formula & symmetry & functional & C11 [GPa] \\
\hline
Hf2BeB3 & Fmmm, orthorhombic & ML-r²SCAN & 516 \\